Within ML-r2SCAN, Ca$_3$ZnAl$_3$ (C2/m) is found to have an rms Fermi velocity ⟨v_F²⟩^(1/2) of 4.34 ×10⁵ m/s. Within ML-r2SCAN+rVV10, Sc$_6$Ge$_3$TeSe$_2$ (C2/m) is found to have an absorption cross section per unit volume of a small sphere in water from 700 to 1350 nm of 5.50 μm²/μm³. CuAl2AsS2 (I-4m2) (at 300 K) was studied in ML-r2SCAN, where its median phonon mean free path for heat conduction equals 116 nm. Within ML-r2SCAN, SnAu2 (Imma) is found to have a Pugh's ductility index (B/G) of 5.86. Within ML-r2SCAN+U, CaCd(SeO4)2 (R-3) is found to have a lattice vibrational free energy at 100 K of 66.6 meV per atom. NaTl$_3$Br$_4$ (I$\bar{4}$2m) was studied in ML-r2SCAN+SOC, where its band gap E$_g$ including spin-orbit coupling (r2SCAN) equals 2.65 eV. Within ML-HSE06, Rb$_6$CoSe$_4$ (P6$_3$mc) is found to have a predicted minimum direct band gap of 2.51 eV. ZnSnTe (Pca2$_1$) was studied in ML-r2SCAN+rVV10, where its interband ε$_2$ at 1.25 eV equals 27.9.